# Properties predicted by machine learning for materials that may not exist (not first-principles results)

Cs6Au3I2Br [C2/m], neutral Cs vacancy, Cs-rich | ML-r2SCAN+rVV10 | E_f: 3.51 eV
(2 0 3̄)-oriented CCaLa surface [C2/m, #12] | ML-DFT (r2SCAN) | electron work function: 2.77 eV